Estimated by a model fitted to DFT

wurtzite AlN (space group P63mc), interstitial N next to interstitial Na; estimated HSE06 (remark: shallow levels aren't counted); (+1/0) donor level above the valence band: 1.95 eV
monoclinic zirconia (space group No. 14), Ti–Zn complex (Ti_{Zr}–Zn_{Zr}); ML-HSE06; Eb for Ti_{Zr}⁻¹ + Zn_{Zr}⁻² → (Ti_{Zr}–Zn_{Zr})⁻³ (energy cost of separating the pair): -0.22 eV
monoclinic HfO2 (space group P21/c), Al on Hf's site next to a vacancy of Hf; ML-HSE06; Eb for Fermi energy at the conduction band edge (energy cost of separating the pair): -0.01 eV
low quartz (silica), Re–S complex (Re_{Si}–S_{O}); surrogate HSE06; Eb for Re_{Si}⁻¹ + S_{O}⁰ → (Re_{Si}–S_{O})⁻¹ (energy cost of separating the pair): 1.14 eV
3C-SiC (space group F-43m), interstitial H next to interstitial Ni; ML-predicted HSE06 (remark: shallow levels aren't counted); (+1/-1) transition level above the valence band: 1.86 eV